Machine-learning estimates, not calculations

## W$_5$Si$_3$ (100) [I4/mcm] on top of ScSi (010) [Cmcm]
ML-predicted r²SCAN+rVV10 results
ideal work of separation (W$_{sep}$): 2.26 J/m²

## Nb (110) [Im$\bar{3}$m] on top of NbIr (100) [P4/mmm]
ML-predicted r²SCAN+rVV10 results
ideal work of separation (W$_{sep}$): 5.38 J/m²

## LaGaO$_3$ (100)–K (110) interface
ML-predicted r²SCAN+rVV10 results
remark: this method failed a lab check: a work of adhesion's change between two substrates
separation work: 0.76 J/m²

## Pnma ZrPtGe(001) on Pnma Pt2Ge3(001)
ML-predicted r²SCAN+rVV10 results
ideal work of separation (W$_{sep}$): 2.48 J/m²

## P42/nmc ZrO2(001) on P21/c NdS2(010)
ML-predicted r²SCAN+rVV10 results
ideal work of separation (W$_{sep}$): 0.94 J/m²

## MgSiN$_2$ (120) [Pna2$_1$] on top of AlN (10$\bar{1}$0) [P6$_3$mc]
ML-predicted r²SCAN+rVV10 results
ideal work of separation (W$_{sep}$): 4.74 J/m²

## Cu$_{15}$Si$_4$ (110) [I$\bar{4}$3d] on top of CoAl (110) [Pm$\bar{3}$m]
ML-predicted r²SCAN+rVV10 results
ideal work of separation (W$_{sep}$): 3.43 J/m²

## PtIn$_2$ (111) [Fm$\bar{3}$m] on top of TiO$_2$ (101) [P4$_2$/mnm]
ML-predicted r²SCAN+rVV10 results
remark: this method failed a lab check: work of separation
ideal work of separation (W$_{sep}$): 0.71 J/m²

## HfGe$_2$ (010) [Cmcm] on top of LaSn$_3$ (100) [Pm$\bar{3}$m]
ML-predicted r²SCAN+rVV10 results
ideal work of separation (W$_{sep}$): 1.85 J/m²

## Ti$_3$Se$_4$ (10$\bar{1}$0) [P6$_3$/m] on top of Nd$_2$O$_2$Se (0001) [P$\bar{3}$m1]
ML-predicted r²SCAN+rVV10 results
remark: this method failed a lab check: work of separation
ideal work of separation (W$_{sep}$): 1.11 J/m²

## P-6m2 MoC(10-11) on P63/mmc Ti2InN(0001)
ML-predicted r²SCAN+rVV10 results
ideal work of separation (W$_{sep}$): 4.9 J/m²

## PtAl (110) [P2$_1$3] on top of Mo$_2$C (010) [Pbcn]
ML-predicted r²SCAN+rVV10 results
ideal work of separation (W$_{sep}$): 3.63 J/m²

## TbMg (100) [Pm$\bar{3}$m] on top of Cs$_2$SnCl$_6$ (100) [Fm$\bar{3}$m]
ML-predicted r²SCAN+rVV10 results
remark: this method failed a lab check: work of separation
ideal work of separation (W$_{sep}$): 1.06 J/m²

## Pm-3m LaCd(110) on P63/mcm Hf5Ge3(10-10)
ML-predicted r²SCAN+rVV10 results
ideal work of separation (W$_{sep}$): 2.69 J/m²

## I-42d ZnSnP2(110) on P21/c Ca3WO6(010)
ML-predicted r²SCAN+rVV10 results
ideal work of separation (W$_{sep}$): 1.23 J/m²

## Pa (110) [I4/mmm] on top of TaN (10$\bar{1}$0) [P$\bar{6}$m2]
ML-predicted r²SCAN+rVV10 results
ideal work of separation (W$_{sep}$): 4.07 J/m²

## Os (10$\bar{1}$1) [P6$_3$/mmc] on top of Cu (110) [Fm$\bar{3}$m]
ML-predicted r²SCAN+rVV10 results
ideal work of separation (W$_{sep}$): 4.14 J/m²

## Mo$_2$C (101)–Al$_3$Sc (111) interface
ML-predicted r²SCAN+rVV10 results
remark: this method has passed no lab check, and failed one on pairs that react
separation work: 3.45 J/m²

## PrH$_2$ (110) [Fm$\bar{3}$m] on top of Ba$_3$SnO (110) [Pm$\bar{3}$m]
ML-predicted r²SCAN+rVV10 results
ideal work of separation (W$_{sep}$): 0.8 J/m²

## SrMg$_2$As$_2$ (0001) [P$\bar{3}$m1] on top of BaF$_2$ (111) [Fm$\bar{3}$m]
ML-predicted r²SCAN+rVV10 results
ideal work of separation (W$_{sep}$): 1.21 J/m²

## NbN (10$\bar{1}$1) [P$\bar{6}$m2] on top of CuPN$_2$ (100) [I$\bar{4}$2d]
ML-predicted r²SCAN+rVV10 results
remark: this method failed a lab check: work of separation
ideal work of separation (W$_{sep}$): 3.44 J/m²

## Cu$_3$Ge (001) [Pmmn] on top of CdBr$_2$ (0001) [P6$_3$mc] [4H polytype]
ML-predicted r²SCAN+rVV10 results
remark: this method failed a lab check: work of separation
ideal work of separation (W$_{sep}$): 0.29 J/m²

## TaIr$_3$ (100) [Pm$\bar{3}$m] on top of TaO$_2$ (100) [P4$_2$/mnm]
ML-predicted r²SCAN+rVV10 results
ideal work of separation (W$_{sep}$): 3.2 J/m²

## NiSi$_2$ (110) [Fm$\bar{3}$m] on top of BaS (100) [Fm$\bar{3}$m]
ML-predicted r²SCAN+rVV10 results
remark: this method failed a lab check: work of separation
ideal work of separation (W$_{sep}$): 0.6 J/m²

## Rh (110) [Fm$\bar{3}$m] on top of AgScSe$_2$ (10$\bar{1}$0) [P$\bar{3}$m1]
ML-predicted r²SCAN+rVV10 results
remark: this method failed a lab check: work of separation
ideal work of separation (W$_{sep}$): 2.21 J/m²

## Ru$_2$B$_3$ (10$\bar{1}$2) [P6$_3$/mmc] on top of Lu (0001) [P6$_3$/mmc]
ML-predicted r²SCAN+rVV10 results
ideal work of separation (W$_{sep}$): 4.32 J/m²

## Sb$_2$Te (0001) [P$\bar{3}$m1] on top of Nb$_3$Te (111) [Pm$\bar{3}$n]
ML-predicted r²SCAN+rVV10 results
ideal work of separation (W$_{sep}$): 2.39 J/m²

## Rh (100) [Fm$\bar{3}$m] on top of Cu$_3$TaS$_4$ (110) [P$\bar{4}$3m]
ML-predicted r²SCAN+rVV10 results
remark: this method failed a lab check: work of separation
ideal work of separation (W$_{sep}$): 1.97 J/m²

## WC-ended W$_2$C (110)–Rh (111) interface
ML-predicted r²SCAN+rVV10 results
remark: this method has passed no lab check, and failed one on pairs that react
separation work: 4.78 J/m²

## Pm-3m Sr3SnO(100) on Pa-3 MgTe2(100)
ML-predicted r²SCAN+rVV10 results
remark: this method failed a lab check: work of separation
ideal work of separation (W$_{sep}$): 2.04 J/m²

## Li$_2$Te (111) [Fm$\bar{3}$m] on top of RbAu (110) [Pm$\bar{3}$m]
ML-predicted r²SCAN+rVV10 results
ideal work of separation (W$_{sep}$): 0.44 J/m²

## AgGaTe$_2$ (101) [I$\bar{4}$2d] on top of YPO$_4$ (100) [I4$_1$/amd]
ML-predicted r²SCAN+rVV10 results
ideal work of separation (W$_{sep}$): 0.29 J/m²